Values estimated by a neural network for materials that may not exist (not first-principles results)

According to ML-DFT (r2SCAN), hexagonal Pd9CaSr2 (P63/mmc) has a ρ·λ of 19.2 ×10⁻¹⁶ Ω m².

At the ML-DFT (r2SCAN) level, hexagonal PbPtAc (P63/mmc) shows a ρ·λ of 19.0 ×10⁻¹⁶ Ω m².

At the ML-DFT (r2SCAN) level, orthorhombic RhAg8Zn7YBa7 (Cmm2) shows a ρ·λ of 29.6 ×10⁻¹⁶ Ω m².

According to ML-DFT (r2SCAN), Ti6VSn2B6Mo2 (Cm) has a ρ·λ of 23.4 ×10⁻¹⁶ Ω m².

According to ML-DFT (r2SCAN), MoCuBi2 (I4/mmm) has a ρ·λ of 18.2 ×10⁻¹⁶ Ω m².

According to ML-DFT (r2SCAN), Mg5Rh6Ga (Immm) has a ρ·λ of 9.9 ×10⁻¹⁶ Ω m².

According to ML-DFT (r2SCAN), trigonal Ru3ThY2 (P-3m1) has a ρ·λ of 13.2 ×10⁻¹⁶ Ω m².

At the ML-DFT (r2SCAN) level, tetragonal BiSn2InAu4 (I4/mmm) shows a ρ·λ of 8.7 ×10⁻¹⁶ Ω m².

According to ML-DFT (r2SCAN), monoclinic ZnGa4Mg2La (C2/m) has a ρ·λ of 19.2 ×10⁻¹⁶ Ω m².

According to ML-DFT (r2SCAN), orthorhombic Mg4Zr4Te2Pd9Ru (Pmmm) has a ρ·λ of 21.8 ×10⁻¹⁶ Ω m².

According to ML-DFT (r2SCAN), orthorhombic In11Pt6Nd5 (Cmmm) has a ρ·λ of 34.3 ×10⁻¹⁶ Ω m².

At the ML-DFT (r2SCAN) level, CoLa5Al3 (P63/mcm) shows a ρ·λ of 24.6 ×10⁻¹⁶ Ω m².

According to ML-DFT (r2SCAN), orthorhombic Al8NiMg2 (Immm) has a ρ·λ of 11.8 ×10⁻¹⁶ Ω m².

According to ML-DFT (r2SCAN), Ca3Si2Mo2Pt12 (P21/c) has a ρ·λ of 28.0 ×10⁻¹⁶ Ω m².

At the ML-DFT (r2SCAN) level, tetragonal Al4IrSi (I41/amd) shows a ρ·λ of 15.6 ×10⁻¹⁶ Ω m².

According to ML-DFT (r2SCAN), monoclinic PdNi8Co2 (C2/m) has a ρ·λ of 8.2 ×10⁻¹⁶ Ω m².

At the ML-DFT (r2SCAN) level, Cu5In (P4/mmm) shows a ρ·λ of 8.2 ×10⁻¹⁶ Ω m².

At the ML-DFT (r2SCAN) level, tetragonal Ga3Zn12AlSr4 (I4mm) shows a ρ·λ of 15.4 ×10⁻¹⁶ Ω m².

According to ML-DFT (r2SCAN), hexagonal ZnAuZr (P-6m2) has a ρ·λ of 11.8 ×10⁻¹⁶ Ω m².

According to ML-DFT (r2SCAN), monoclinic Rh2Cr (Cm) has a ρ·λ of 12.2 ×10⁻¹⁶ Ω m².

According to ML-DFT (r2SCAN), cubic AuSn2Co6Ga3Cs (Fd-3m) has a ρ·λ of 28.3 ×10⁻¹⁶ Ω m².

At the ML-DFT (r2SCAN) level, Th2FeGe3P8 (I4/mmm) shows a ρ·λ of 38.5 ×10⁻¹⁶ Ω m².

According to ML-DFT (r2SCAN), tetragonal Ge2Co2Mo (P4/mbm) has a ρ·λ of 17.8 ×10⁻¹⁶ Ω m².

At the ML-DFT (r2SCAN) level, monoclinic Ti5Sn2Y4 (P2/m) shows a ρ·λ of 38.4 ×10⁻¹⁶ Ω m².